A dilute Zr solute in fcc Rh was studied in ML-r2SCAN, where its enthalpy of solution from the pure element equals -2.3 eV.
Mo2MnSnO6 (molybdenum manganese tin oxide) (R3) was studied in ML-r2SCAN+U (remark: without LO-TO splitting), where its ω_max(Γ) equals 646 1/cm.
the junction between InAsP (P content 50%) and Zn0.5Cd0.5S0.125Se0.625Te0.25, pseudomorphic on InP(001) was studied in ML-HSE06 with spin–orbit coupling (remark: this method failed a lab check), where its valence band step from Zn0.5Cd0.5S0.125Se0.625Te0.25 to InAs0.5P0.5 equals 0.3 eV.
hexagonal Si3N4(11-20) covered by body-centered tetragonal In(110), lattice match 3 was studied in ML-r2SCAN+rVV10 with HSE06 band edges (remark: this method failed a lab check), where its barrier height Φ_Bn equals 3.7 eV.